ML-r2SCAN predicts that CsAgBr2 (010) (C2/c, No. 15) has an IP of 5.56 eV.
ML-r2SCAN+rVV10 gives melt-quenched amorphous In22.4Al11.6La6O60 (remark: a learned potential made the glass) a Young's modulus E of 105 GPa.
ML-r2SCAN gives Ca2AuZn5 (Cmcm, No. 63) a ħω_p of 4.22 eV.
ML-r2SCAN predicts that Na3LiSn2O6 (C2/m, No. 12) has an estimated bandgap energy of 3.66 eV.